Estimates, from a fitted model

For each compound: ML-estimated coefficient of thermal conductivity [W/(m K)]; ML-estimated bulk modulus K [GPa]; ML-estimated Debye temperature [K]
Al4PtS2Te6 is 1.37, 29.1, 199
HfPSn is 20.1, 113, 310
Ho1.97Ni0.03O3 is 7.5, 153, 395
Au2B3HoO14Sr5 is 1.59, 88, 347
Ga6NiTe2 is 19.3, 60, 235
CdSe3Sr2 is 1.19, 46.1, 219
Ag2Ga2P2S7 is 0.85, 36.1, 240
Na2Ni1.7Co0.3TeO6 is 2.82, 99, 438
K3Al13Se21 is 1.28, 25.0, 218
AgCr1.6Sn0.4S4 (Fd-3m) is 1.29, 82, 261
FeNTi is 12.9, 233, 607
BeHgSi2As4 is 5.0, 81, 327
CrGeSe3 is 2.78, 41.0, 233
InGeS6 is 1.81, 20.9, 224
In0.95Ga0.05AgS2 is 1.17, 53, 209
CGe is 536, 198, 741